A fitted model's guesses for materials that may not exist (not simulated directly):

Compound; Space group; Method; Electron band mass [m₀]
Cr2(PO4)Br; P21/c; ML-r2SCAN+U; 16.4
monoclinic K₇RaTi₉Ga₇O₃₃; P2₁/c, no. 14; ML-r2SCAN meta-GGA; 7.9
tetragonal Fr₄Cs₂VNi₂F₁₅; I4₁/amd, no. 141; ML-r2SCAN+U; 23.0
Na11Ca11Al3Sb14; P63mc; ML-r2SCAN+rVV10; 0.53